formula; theory; remark; result
amorphous N94H6 at 2.649 g/cm³; ML-r2SCAN+rVV10; a learned potential made the glass; elastic modulus 246 GPa
La/Cd2SeTe(110) interface; ML-DFT-r2SCAN; -; interface energy E_int -3.85 J/m2